amorphous Al52Ge30Ta18 oxide by ML-r²SCAN (remark: a learned potential made the glass) -> ΔEf -2.76 eV/atom
a-(SrO)0.479(Y2O3)0.198(SiO2)0.323 by ML-r²SCAN (remark: a learned potential made the glass) -> ΔEf -3.36 eV/atom
a-Si9As36Sb22Te16Se17 by ML-r²SCAN+D3 (remark: a learned potential made the glass) -> ΔEf 0.01 eV/atom
amorphous Si90Y7Al3 oxide by ML-r²SCAN (remark: a learned potential made the glass) -> ΔEf -2.97 eV/atom
a-Ge16Sb24Se12S48 by ML-r²SCAN+D3 (remark: a learned potential made the glass) -> ΔEf -0.22 eV/atom
a-Si27Te14S59 by ML-r²SCAN+D3 (remark: a learned potential made the glass) -> ΔEf -0.46 eV/atom
amorphous As27Sb4Te36Se33 by ML-r²SCAN+D3 (remark: a learned potential made the glass) -> ΔEf 0.04 eV/atom
amorphous Sb11Ge13Si52Te24 by ML-r²SCAN+D3 (remark: a learned potential made the glass) -> ΔEf -0.01 eV/atom
a-(Al2O3)0.381(La2O3)0.206(SiO2)0.413 by ML-r²SCAN (remark: a learned potential made the glass) -> ΔEf -3.26 eV/atom
a-(Al2O3)0.266(MgO)0.38(SiO2)0.354 by ML-r²SCAN (remark: a learned potential made the glass) -> ΔEf -3.00 eV/atom
a-(SiO2)0.455(MgO)0.409(Al2O3)0.08(Ta2O5)0.057 by ML-r²SCAN (remark: a learned potential made the glass) -> ΔEf -2.96 eV/atom
a-(Al2O3)0.348(SiO2)0.485(Sc2O3)0.167 by ML-r²SCAN (remark: a learned potential made the glass) -> ΔEf -3.17 eV/atom
amorphous Ta44Si33La23 oxide by ML-r²SCAN (remark: a learned potential made the glass) -> ΔEf -3.14 eV/atom
amorphous As60Al40 oxynitride with 34% N by ML-r²SCAN (remark: a learned potential made the glass) -> ΔEf -1.79 eV/atom
amorphous Si64Sr24Y12 oxide by ML-r²SCAN (remark: a learned potential made the glass) -> ΔEf -3.14 eV/atom
amorphous Si36Al35Sc29 oxide by ML-r²SCAN (remark: a learned potential made the glass) -> ΔEf -3.20 eV/atom
a-Ga11Si17Se57S15 by ML-r²SCAN+D3 (remark: a learned potential made the glass) -> ΔEf -0.37 eV/atom
a-Al8Sb7Se85 by ML-r²SCAN+D3 (remark: a learned potential made the glass) -> ΔEf -0.09 eV/atom
a-(GeO2)0.974(La2O3)0.026 by ML-r²SCAN (remark: a learned potential made the glass) -> ΔEf -2.16 eV/atom
a-(SiO2)0.69(MgO)0.31 by ML-r²SCAN (remark: a learned potential made the glass) -> ΔEf -2.91 eV/atom
amorphous Al61Sr25Si14 oxide by ML-r²SCAN (remark: a learned potential made the glass) -> ΔEf -3.17 eV/atom
a-As46Te54 by ML-r²SCAN+D3 (remark: a learned potential made the glass) -> ΔEf 0.12 eV/atom
a-Si0.44Sc0.31Y0.25O1.23N0.327 by ML-r²SCAN (remark: a learned potential made the glass) -> ΔEf -2.96 eV/atom
a-As16S84 by ML-r²SCAN+D3 (remark: a learned potential made the glass) -> ΔEf 0.02 eV/atom